| Crystal | Space group | System | Theory | E_f [eV] |
|---|---|---|---|---|
| tetragonal scandium gallium nitride (Sc6GaN6) | No. 139 | neutral Vac(N) center, nitrogen-rich environment | ML-DFT-r2SCAN | 3.23 |
| monoclinic calcium zirconium nitride (Ca4Zr13N21) | No. 12 | neutral Vac(N) center, nitrogen-rich environment | ML-DFT-PBEsol | -0.63 |
| hexagonal intermetallic SrIr2In9 | No. 191 | neutral Vac(In) center, indium-rich environment | ML-DFT-r2SCAN | 0.87 |
| C8H8CdP6S2 | P21/c | neutral S vacancy, S-rich | ML-r2SCAN+rVV10 | 1.51 |